Rough figures, taken from calculations and perturbed at random

1. 4H-SiC [P63mc, #186], Al-Be pair (Al(Si)–Be(Si)): approximate HSE06 transition level below conduction band (-1/-2) 2.55 eV
2. low quartz (SiO2), S-S pair (S(O)–S(O)): approximate HSE06 (remark: at or just beyond a band edge in HSE06) transition level below conduction band (0/-1) -0.46 eV
3. m-ZrO2, Mg-vacancy pair (Mg(Zr)–V(O)): approximate HSE06 transition level below conduction band (-1/-2) -0.24 eV
4. wurtzite AlN [P63mc], Ge on Al's site next to a vacancy of Al: approximate HSE06 transition level below conduction band (+2/+1) 5.6 eV
5. zircon-type ZrSiO4, P-vacancy pair (P(Si)–V(Zr)): approximate HSE06 (remark: the host may rearrange around P_Si–v_Zr(+1); P_Si–v_Zr can rearrange into a lower defect) transition level below conduction band (+1/-1) 4.65 eV
6. alpha-Al2O3, Ge-O pair (Ge(Al)–O(i)): approximate HSE06 transition level below conduction band (-1/-3) 1.24 eV
7. α-quartz GeO2, N-Y pair (N(O)–Y(Ge)): approximate HSE06 (remark: N_O–Y_Ge(+3) can rearrange into a lower defect; N_O–Y_Ge(+3) may not be converged; N_O–Y_Ge can rearrange into a lower defect; the host may rearrange around N_O–Y_Ge(+2); a lower state of N_O–Y_Ge(+3) may be missing) transition level below conduction band (+3/+2) 5.19 eV
8. cubic Sc2O3 [Ia-3, #206], F-Si pair (F(O)–Si(Sc)): approximate HSE06 transition level below conduction band (0/-2) 1.08 eV
9. zincblende GaP [F-43m, #216], N-vacancy pair (N(P)–V(P)): approximate HSE06 (remark: N_P–v_P can rearrange into a lower defect) transition level below conduction band (+1/-1) 1.11 eV
10. diamond cubic Si, Ga-S pair (Ga(Si)–S(Si)): approximate HSE06 transition level below conduction band (+1/0) -0.06 eV
11. monoclinic HfO2, N-Ta pair (N(O)–Ta(Hf)): approximate HSE06 transition level below conduction band (0/-1) 0.9 eV
12. HfSiO4 [I41/amd], Ti on Hf's site next to a vacancy of O: approximate HSE06 transition level below conduction band (0/-1) 3.41 eV
13. ordered Hf0.5Zr0.5O2 [Pc, #7], Sc-Si pair (Sc(Hf)–Si(Hf)), an ordered alloy: approximate HSE06 (remark: the host may rearrange around Sc_Hf–Si_Hf(+1)) transition level below conduction band (+1/0) 5.48 eV
14. c-BN, C dopant on a B site: approximate HSE06 transition level below conduction band (+1/-1) 0.56 eV
15. beta-Si3N4, Al-O pair (Al(Si)–O(i)): approximate HSE06 transition level below conduction band (+1/0) 5.31 eV